Source of all values: a machine-learned model estimating the named method's output, not calculations or measurements. Some random noise has been added.

Within ML-r2SCAN, the relaxed work of adhesion for Rh(111) bonded to YF3(010) (β-YF3 structure) with 9.9 atoms of O per square nanometre in between (remark: not checked against measurements) comes to about 0.1 J/m2.
Density functional theory with ML-r2SCAN puts the interfacial work of separation for Rh(111) in contact with K2NiF4-type Sr2TiO4(001) across an interface containing H at a dose of 1.1e15 cm^-2 (remark: not checked against measurements) at 0.8 J/m².
The impurity-modified work of separation that ML-r2SCAN+rVV10 assigns to Sc(0001) on VB(101) (CrB structure) with 3.0 S atoms per square nanometre trapped beneath the film (remark: this method has passed no lab check, and failed one on pairs that react) is 3.7 J/m2.
Applied to the Na(110)/Ru-ended RuSi(111) (caesium chloride structure) stack with an amount of H equivalent to 0.83 ML between the layers (remark: not checked against measurements), ML-r2SCAN gives the work of separation as 1.9 J/m².
The work of separation (relaxed, with the impurity staying on whichever surface gives the lower energy) that ML-r2SCAN+rVV10 assigns to an overlayer of Ir(111) on B-type pentoxide-type Ta2O5(110) with 1.1e15 atoms/cm² of Al at the buried interface (remark: this method failed a lab check: a work of adhesion's change between two substrates) is 2.03 J/m2.
The ML-r2SCAN value of the interfacial work of separation (both surfaces relaxed, impurity retained by the one that binds it more strongly) for Pt3Sn(111) on CaF2(111) (fluorite structure) with a sheet density of 1.0e15 O atoms per cm² trapped beneath the film (remark: not checked against measurements) is about 0.3 J/m2.
Next is Cu(111)/K2NiF4-type Sr2TiO4(001) with 12.0 atoms/nm² of N between film and substrate (remark: not checked against measurements), where ML-r2SCAN puts the relaxed separation work at 0.11 J/m².
Question: For a film of Pt(111) on SiO2(101) (α-cristobalite structure) with 1.1e15 S atoms per square centimetre at the interface (remark: not checked against measurements), what is the separation energy per unit area (after relaxation, impurity kept on the side that minimizes the energy) in ML-r2SCAN? Answer: 0.0 J/m2.
Result for In(101) on N-ended TaN(0001) (tungsten carbide structure) with C at an areal density of 13.5 nm^-2 where the two meet (remark: this method has passed no lab check, and failed one on pairs that react), ML-r2SCAN+rVV10 level, work of separation after relaxation: 1.1 J/m2.
Applied to a layer of V(110) on a substrate of YOF(0001) (rhombohedral oxyfluoride structure) with O at 1/4 monolayer coverage sandwiched between them (remark: this method failed a lab check: a work of adhesion's change between two substrates), ML-r2SCAN+rVV10 gives the work of separation after relaxation as about 0.90 J/m2.
